{"formula": "La7Pd2Sn2", "sg": "Imm2", "xc": "ML-r²SCAN", "plasma frequency along the direction where it is lowest [eV]": 1.26}
{"formula": "K2Mg3Si3O10", "sg": "C2/c", "case": "at 300 K", "xc": "ML-r²SCAN", "ω at 50% κ_ph accumulation [cm⁻¹]": 74.8}
{"formula": "Nb10Ga2Si3C3O2", "sg": "P-3m1", "case": "neutral Si vacancy, Si-rich", "xc": "ML-r²SCAN", "ΔM_net [μB]": 0.00}
{"formula": "CaPdCuGe", "sg": "R3m", "xc": "ML-r²SCAN", "localised surface plasmon Q factor (−ε_1/ε_2) for 633 nm light": 0.80}
{"formula": "V4AuIn3", "sg": "P4/mmm", "xc": "ML-r²SCAN", "elastic tensor component C13 [GPa]": 75}
{"formula": "Mg2OS", "sg": "I-42d", "xc": "ML-r²SCAN shifted to the HSE06 gap", "Δn(589 nm)": 0.0171}
{"formula": "Hf5Fe4La", "sg": "P4/mmm", "xc": "ML-r²SCAN", "worst-axis ρ_0λ [×10⁻¹⁶ Ω m²]": 57}
{"formula": "Ge4As2S7", "sg": "R-3m", "xc": "ML-r²SCAN+rVV10 shifted to the HSE06 gap", "zero-frequency electronic birefringence Δn(0)": 0.63}
{"formula": "Al2ReAg7Ir", "sg": "I-4m2", "xc": "ML-r²SCAN", "net spin moment [μB per atom]": 0.000}
{"formula": "Sr2SnSb4", "sg": "P-4m2", "xc": "ML-r²SCAN+rVV10", "ε_2^inter(1.5 eV)": 6.02}
{"formula": "Ba2MnAsSe5", "sg": "Cmc21", "xc": "ML-r²SCAN+rVV10", "Poisson's ratio (μ)": 0.329}
{"formula": "Hf2MoSr", "sg": "Pmm2", "xc": "ML-r²SCAN", "density ρ [g/cc]": 8.35}